Machine-learning estimates, not calculations

formula & symmetry & case & theory & remark & (1+/2+) CTL above the VBM [eV] \\
\hline
polar orthorhombic HfO₂ & Pca2₁ & Fe_Hf-In_Hf pair & surrogate HSE06 & shallow levels aren't counted & 0.29 \\